crystal  symmetry  method  conduction-band effective mass [m₀]
BiO8P2SrV  Cmm2  ML-r2SCAN+U  5